Surrogate-model predictions

P42/mnm CrO2(101) on P63mc ZnO(10-10) by ML-r²SCAN+rVV10 (remark: this method failed a lab check: work of separation) -> work of separation 1.3 J/m²